Machine-learning estimates, not calculations

| Compound | Symmetry | Case | Functional | Remark | Result |
|---|---|---|---|---|---|
| bulk hexagonal BN | - | nearest-neighbor pair of a manganese interstitial and a Zr_B substitution | ML-HSE06 | - | fixed-charge binding energy (q = +2) -0.08 eV |
| anatase (TiO2) | - | Cu_i interstitial paired with interstitial F | ML-predicted HSE06 | - | association energy for Cu_i(+2) + F_i(+1) → Cu_i–F_i(+3) 0.07 eV |
| zinc-blende InP | - | vacancy-mediated I_P (V_P partner) [+1] | ML-predicted HSE06 | - | migration barrier 2.62 eV |
| diamond cubic Si | Fd-3m | complex of Be in place of one Si atom and substitutional N on the Si sublattice | ML-predicted HSE06 | - | charge-conserving binding energy for Be_Si(-2) + N_Si(+1) → Be_Si–N_Si(-1) 1.7 eV |
| zinc-blende AlAs | - | Li atom at an interstitial site beside Fe at an Al site | ML-HSE06 | - | complex binding energy for total charge +1 0.17 eV |
| β-Si3N4 | - | first-neighbour pair formed by a single Al atom replacing Si and Zn on the Si sublattice | estimated HSE06 | shallow levels aren't counted | transition level above valence band (0/-1) 0.61 eV |
| bixbyite Y2O3 | - | nearest-neighbor pair of Zn at an Y site and substitutional N on the O sublattice | ML-predicted HSE06 | shallow levels aren't counted | ε(+2/+1) above the valence band maximum 2.03 eV |
| monoclinic HfO2 | P21/c | P_Hf substitution next to an extra, interstitial hydrogen atom | estimated HSE06 | - | binding energy when E_F lies at the conduction band's bottom 0.53 eV |
| B1 MgO | - | nearest-neighbor pair of an extra, interstitial potassium atom and sodium replacing a magnesium atom | surrogate HSE06 | - | complex binding energy with E_F at the conduction band's bottom 0.54 eV |
| 4H-SiC | - | C at a site normally held by Si adjacent to a single Y atom replacing Si | estimated HSE06 | shallow levels aren't counted | E(+1/0) − E_VBM 0.26 eV |
| cubic In2O3 | - | S on O's site next to Sn on In's site | estimated HSE06 | shallow levels aren't counted | +5/+3 level below the conduction band minimum 2.08 eV |
| monoclinic ZrO2 | - | one Cl atom in an interstitial position paired with Te substituting for O at nearest-neighbour distance | surrogate HSE06 | - | defect-pair binding energy for Te_O(0) + Cl_i(-1) → Te_O–Cl_i(-1) 0.65 eV |
| α-quartz SiO2 | - | one Li atom in place of a host Si atom directly beside interstitial F | ML-HSE06 | - | charge-conserving binding energy for Li_Si(-2) + F_i(-1) → Li_Si–F_i(-3) -0.54 eV |
| α-Al2O3 | - | Li substituting for Al paired with an extra, interstitial Cr atom | ML-predicted HSE06 | - | binding energy (positive if they attract) (Li_Al(0) + Cr_i(+3) → Li_Al–Cr_i(+3)) 1.79 eV |
| zinc-blende GaSb | F-43m | complex of a F interstitial and a Sb_i interstitial | ML-predicted HSE06 | - | reaction energy gain for F_i(-1) + Sb_i(+1) → F_i–Sb_i(0) 0.63 eV |
| rutile SnO2 | - | Ca_Sn substitution next to substitutional Hf on the Sn sublattice | surrogate HSE06 | - | reaction energy gain for Ca_Sn(+1) + Hf_Sn(0) → Ca_Sn–Hf_Sn(+1) 0.65 eV |
| β-Ga2O3 | C2/m | one C atom in an interstitial position and a single O vacancy on neighbouring sites | surrogate HSE06 | - | binding energy (positive if they attract) (between neutral defects) 1.09 eV |
| alpha-SnO | P4/nmm | Y_Sn-N_i complex | ML-estimated HSE06 | shallow levels aren't counted | transition level above valence band (+2/0) 0.01 eV |
| SiGe | - | interstitial P atoms, q = +3, ordered zinc-blende | surrogate r2SCAN | - | rate-limiting migration barrier 1.02 eV |
| tungstenite (WS2) | P63/mmc | nearest-neighbor pair of a Cu interstitial and a V_S vacancy | ML-predicted HSE06 | - | binding energy (positive if they attract) (v_S(-1) + Cu_i(+1) → v_S–Cu_i(0)) 1.61 eV |
| HfZrO4 | Pc | single Mg atom replacing Hf in the first coordination shell of Fe occupying one Zr site, an ordered alloy | estimated HSE06 | - | fixed-charge binding energy for Fe_Zr(+1) + Mg_Hf(+1) → Fe_Zr–Mg_Hf(+2) 0.41 eV |
| zircon-type HfSiO4 | - | vacancy left by a missing Si atom next to substitutional In on the Hf site | ML-HSE06 | shallow levels aren't counted | transition level above valence band (-2/-5) 3.43 eV |
| diamond | - | extra N atom between lattice sites and the Pd_C substitutional defect on neighbouring sites | estimated HSE06 | - | binding energy (attraction positive) for Pd_C(0) + N_i(+1) → Pd_C–N_i(+1) 2.95 eV |
| zinc-blende CdTe | - | 1NN complex of the Cr_i defect with the Te monovacancy | estimated HSE06 | - | binding energy (positive if they attract) (v_Te(+2) + Cr_i(0) → v_Te–Cr_i(+2)) 0.49 eV |
| alpha-quartz GeO2 | P3121 | Cu_Ge-Li_Ge pair | estimated HSE06 | shallow levels aren't counted | position of the -3/-4 level above the VBM 4.42 eV |
| ZrSiO4 | - | Re_i^+2, zircon-type | ML-predicted r2SCAN | - | migration barrier 1.43 eV |
| BAs | F-43m | vacancy-mediated Ge diffusion, zinc-blende, on B's site, paired with a vacancy of B, charge -1 | ML-estimated r2SCAN | - | energy barrier for diffusion (excluding formation) 3.59 eV |
| zinc-blende ZnSe | F-43m | Si on Zn's site next to a vacancy of Se | surrogate HSE06 | shallow levels aren't counted | thermodynamic +2/0 level above the valence band 1.46 eV |
| tetragonal SrTiO3 | I4/mcm | Fe_Sr-V_Ti complex | surrogate HSE06 | shallow levels aren't counted | energy of the +1/-3 transition below the conduction band bottom 2.2 eV |
| wurtzite AlN | P63mc | one Sn atom in place of a host Al atom directly beside substitutional In on the Al site | estimated HSE06 | - | binding energy of the -1 complex 0.12 eV |
| zinc-blende ZnTe | - | interstitial fluorine beside a F_i interstitial | ML-HSE06 | - | charge-neutral pair binding energy 0.85 eV |
| wurtzite GaN | - | Mo on Ga's site next to Sn on Ga's site | ML-HSE06 | - | binding energy of the pair in charge state +1 0.06 eV |